ML estimates for materials that may not exist.

ML-r²SCAN+D4 run on P4S4 (C2/c) finished: estimated band gap E_g = 2.38 eV